Output of a DFT surrogate (not simulated directly).

Calculations on Mg<sub>i</sub> migration in MgSb<sub>4</sub>Se<sub>7</sub> in P-3m1 (ion charge: 1, path: the easiest) with ML-r²SCAN+rVV10 on a learned potential's paths yield an E<sub>mig</sub> of 0.85 eV.
With ML-HSE06 on a learned potential's paths, we obtain for Cd diffusion via vacancies in CdSiP<sub>2</sub> chalcopyrite (ion charge: 2, path: the easiest) an E<sub>mig</sub> of 0.74 eV.